# Learned estimates of DFT results (not calculations)

At the ML-r2SCANh level, Ag4ZnP12 (P21) shows an electronic permittivity of 10.7.
According to ML-HSE06, C10H20N2O3 (P1) has an electronic permittivity of 2.35.
At the ML-r2SCAN level, La4Ag2O7 (C2/m) shows an electronic permittivity of 4.57.
At the ML-HSE06 level, TlLaSe2 (P6_3/mmc) shows an electronic permittivity of 6.96.
According to ML-r2SCAN, Mg2GeSiAs4 (I-4) has an electronic permittivity of 9.3.
According to ML-r2SCAN, BaNiTeO6 (P312) has an electronic permittivity of 4.76.
According to ML-r2SCAN, Hg2Sb3Br (I4/m) has an electronic permittivity by r2SCAN of 12.7.
According to ML-r2SCAN+U and HSE06, BaRhF5 (C2/c) has an electronic permittivity of 2.50.
According to ML-HSE06, Ca4MnRuO8 (Cmmm) has an electronic permittivity of 4.77.
According to ML-r2SCAN and r2SCAN+rVV10, BaLa2Se4 (Pnma) has an electronic permittivity of 6.20.
At the ML-r2SCANh level, Nb2O5 (niobia) (C2) shows an electronic permittivity of 5.39.
According to ML-r2SCAN and r2SCAN+rVV10, In4TiSe2S6 (C2/m) has an electronic permittivity of 9.3.
At the ML-r2SCAN level, InC6P (P6_3mc) shows an electronic permittivity of 4.25.
According to ML-r2SCAN, BiTiVO6 (P2_12_12) has an electronic permittivity by r2SCAN of 5.73.
At the ML-HSE06 level, HgZnAsBr (Pmma) shows an electronic permittivity of 5.92.
At the ML-r2SCAN level, SO3 (R-3c) shows an electronic permittivity of 4.75.
At the ML-r2SCAN and r2SCAN+rVV10 level, Fe2Bi7Sb7Se24 (Pbam) shows an electronic permittivity of 14.5.
At the ML-r2SCAN level, Ba2InTiS5 (Cmc2_1) shows an electronic permittivity by r2SCAN of 5.89.
According to ML-HSE06, Ca2SiTe4 (C222) has an electronic permittivity of 6.71.
At the ML-HSE06, on the structure from r2SCAN level, La3YO6 (Cmc2_1) shows an electronic permittivity in HSE06 of 3.83.
According to ML-r2SCAN and r2SCAN+rVV10, Y12Sn5S28 (P1) has an electronic permittivity of 6.73.
At the ML-HSE06 level, NdHo3S6 (P2_1/m) shows an electronic permittivity of 6.02.
At the ML-r2SCAN level, Na2BaNpF8 (I-4m2) shows an electronic permittivity by r2SCAN of 2.34.
According to ML-HSE06, Sr2ScAsN4 (I-4) has an electronic permittivity of 5.07.